* N3Ge (P-4m2): ML-PBEsol with spin–orbit coupling ρ(300 K) 31.0 micro-ohm cm
* hexagonal DyLi2Ga3 (P6/mmm, #191): ML-r²SCAN ρ(300 K) 22.5 micro-ohm cm